Machine-learning estimates, not calculations

crystal, functional, remark, work of separation [J/m²]
Pm-3m ScPd3(110) on top of Fm-3m KBr(110), estimated r2SCAN+rVV10, this method failed a lab check: work of separation, 0.68